triclinic B₂ClCuS₃ (space group P1, No. 1) (temperature: 300) was studied in ML-r²SCAN, where its isotope-pure κph at T = 300 K, averaged over directions (BTE, r2SCAN) equals 5.1 W/(m K).